Estimated by a model fitted to DFT

[estimated r2SCAN+rVV10] Im-3m Nb (110)/I4/mmm Sm2O2Te (103) (remark: this method failed a lab check: work of separation): work of separation (WoS) = 1.92 J/m²
[estimated r2SCAN+rVV10] I4/mcm Ta2Ni (110)/Fm-3m Ag (111): work of separation (WoS) = 3.38 J/m²
[estimated r2SCAN+rVV10] I4/mmm MoSi2 (110)/P6/mmm FeSn (0001): work of separation (WoS) = 3.87 J/m²
[estimated r2SCAN+rVV10] P-421c Pd4S(110) on P-3m1 Ti2O(01-11): work of separation (WoS) = 3.77 J/m²
[estimated r2SCAN+rVV10] I41/amd ZrSiO4 (110)/I-42d CuAlTe2 (001): work of separation (WoS) = 0.24 J/m²
[estimated r2SCAN+rVV10] Zn (0001)/Zr-terminated SrZrO3 (101) stack (remark: this method failed a lab check: a work of adhesion's change between two substrates): interfacial cleavage energy = 0.8 J/m²
[estimated r2SCAN+rVV10] Cmcm TaB (010)/Fm-3m Au (111): work of separation (WoS) = 3.81 J/m²
[estimated r2SCAN+rVV10] Zn (0001)/Sr-terminated SrHfO3 (010) stack (remark: this method failed a lab check: a work of adhesion's change between two substrates): interfacial cleavage energy = 0.94 J/m²
[estimated r2SCAN+rVV10] Fd-3m ZnCr2O4 (100)/Amm2 KNbO3 (100): work of separation (WoS) = 1.33 J/m²
[estimated r2SCAN+rVV10] Pca21 HfO2 (100)/P21/m TiS3 (001): work of separation (WoS) = 0.32 J/m²
[estimated r2SCAN+rVV10] Im-3m V (110)/Fm-3m Cs2SnCl6 (110) (remark: this method failed a lab check: work of separation): work of separation (WoS) = 1.51 J/m²
[estimated r2SCAN+rVV10] I4/mmm MoSi2(110) on Fm-3m HfN(100): work of separation (WoS) = 2.62 J/m²
[estimated r2SCAN+rVV10] R-3m BaSiF6(11-20) on P21/m HfS3(001): work of separation (WoS) = 0.22 J/m²
[estimated r2SCAN+rVV10] F-43m InAs (110)/C2/m BiS2 (10-1): work of separation (WoS) = 0.59 J/m²
[estimated r2SCAN+rVV10] Im-3m V(110) on P63/mmc Ti3Al(0001): work of separation (WoS) = 4.73 J/m²
[estimated r2SCAN+rVV10] P63/mcm Hf5Al3N(10-10) on Pnma LaLuO3(100) (remark: this method failed a lab check: work of separation): work of separation (WoS) = 2.03 J/m²